Q: What does an ML model of a dielectric-dependent hybrid+SOC give for β-AlIn0.25Ga0.75O3/β-Al1.5Ga0.5O3 on β-Ga2O3(010) (remark: this method failed a lab check)?
A: The valence band offset ΔEv (positive if lower in β-Al1.5Ga0.5O3) is 0.05 eV.